According to ML-r²SCAN+rVV10, Rh8Zn3YLa12 (Immm, no. 71) has a reflectivity (633 nm) of 51.1 %. According to ML-r²SCAN+rVV10, Bi12GaCd3Ta6 (C2/m, no. 12) has a reflectivity (633 nm) of 53.7 %. According to ML-r2SCAN, Rh5Pt8Al3Sr (I4mm, no. 107) has a reflectivity (633 nm) of 64.0 %. At the ML-r2SCAN level, ZrAu2GaAl (P4/nmm) shows a reflectivity (633 nm) of 51.2 %. According to ML-r2SCAN, SnW2Pd (Pmma, no. 51) has a reflectivity (633 nm) of 57.3 %. According to ML-r2SCAN, Sr2ScAg3Sn4 (P-4m2) has a reflectivity (633 nm) of 50.8 %. At the ML-r2SCAN level, Ga2TaGe2 (P4mm, no. 99) shows a reflectivity (633 nm) of 59.1 %. According to ML-r2SCAN, CrIr4Li (C2/m, no. 12) has a reflectivity (633 nm) of 67.2 %. At the ML-r2SCAN level, Cu2Mg2Sc3 (Cmmm, no. 65) shows a reflectivity (633 nm) of 60.9 %. At the ML-r2SCAN level, Sc7HfO4N4 (R-3m) shows a reflectivity (633 nm) of 84.9 %. At the ML-r2SCAN level, CaLaAl3Pt2 (P21) shows a reflectivity (633 nm) of 56.7 %. At the ML-r2SCAN level, PdRuLa2 (P4/mmm, no. 123) shows a reflectivity (633 nm) of 55.3 %. At the ML-r2SCAN level, Nb2IrTh (Fmmm, no. 69) shows a reflectivity (633 nm) of 62.0 %. At the ML-r2SCAN level, SrCa3 (Fm-3m) shows a reflectivity (633 nm) of 77.7 %. At the ML-r2SCAN level, SnNiPdSc (F-43m, no. 216) shows a reflectivity (633 nm) of 50.7 %. At the ML-r2SCAN level, Al5Pt5La2 (Pmmm, no. 47) shows a reflectivity (633 nm) of 54.6 %. According to ML-r2SCAN, Au4Tm5Ge (P4/mmm, no. 123) has a reflectivity (633 nm) of 56.0 %. According to ML-r²SCAN+rVV10, CuRhNd2 (R3m, no. 160) has a reflectivity (633 nm) of 52.9 %. According to ML-r2SCAN, Au3Ba (Pmmm, no. 47) has a reflectivity (633 nm) of 47.6 %. At the ML-r²SCAN+rVV10 level, Ba2Fe (I4/mmm) shows a reflectivity (633 nm) of 48.5 %. According to ML-r2SCAN, Pt2Ru15SnZn3 (F-43m, no. 216) has a reflectivity (633 nm) of 72.1 %. According to ML-r2SCAN, InZn4Y (F-43m, no. 216) has a reflectivity (633 nm) of 79.2 %. According to ML-r2SCAN, TiCuGa (Pnma) has a reflectivity (633 nm) of 50.3 %. According to ML-r2SCAN, Au2AgMgSr (I-4m2, no. 119) has a reflectivity (633 nm) of 69.9 %. According to ML-r²SCAN+U, CrCdO3 (P4/mmm, no. 123) has a reflectivity (633 nm) of 15.6 %. According to ML-r2SCAN, ZnIr5Hf4 (P4/mmm, no. 123) has a reflectivity (633 nm) of 50.0 %. According to ML-r²SCAN+rVV10, Ba2Rh2Zn (R-3m) has a reflectivity (633 nm) of 43.5 %. At the ML-r2SCAN level, CaScCu2 (R-3m) shows a reflectivity (633 nm) of 57.6 %. At the ML-r2SCAN level, Ag3Ga3Nb11Hf7 (Pm, no. 6) shows a reflectivity (633 nm) of 59.6 %. At the ML-r2SCAN level, Fe4MnLa2Si3Ge2 (Immm, no. 71) shows a reflectivity (633 nm) of 49.3 %. According to ML-r²SCAN+rVV10, PdClSe4 (P2/m) has a reflectivity (633 nm) of 43.7 %. At the ML-r2SCAN level, RhPdSi (R3m) shows a reflectivity (633 nm) of 55.2 %.